| Compound | Symmetry | Theory | Bandwidth of hyperbolic dispersion [eV] |
|---|---|---|---|
| La3GaNi5B3 | P3 | ML-DFT (r2SCAN) | 0.00 |
| Zn2Nb5Ga | I4/mmm | ML-DFT (r2SCAN) | 0.00 |
| HfCu7Ge2 | I4/mmm | ML-DFT (r2SCAN) | 0.00 |
| Sr2Cu12Pt16Au | P21/m | ML-DFT (r2SCAN) | 0.00 |